# A fitted model's guesses for possibly hypothetical materials (not first-principles results)

| compound | theory | remark | interfacial work of separation [J/m2] |
|---|---|---|---|
| interface between antimony (0001) and Ti-terminated Ti₂AlN (0001) | ML-r2SCAN+rVV10 | this method failed a lab check | 2.17 |
| interface between ruthenium aluminide (110) and corundum-type gallium oxide (011̄2) | ML-r2SCAN+rVV10 | this method failed a lab check | 1.92 |
| interface between platinum (111) and barium fluoride (111) | ML-r2SCAN+rVV10 | this method failed a lab check | 0.57 |
| interface between nickel (111) and tantalum hemicarbide (0001) | ML-r2SCAN+rVV10 | this method failed a lab check | 5.60 |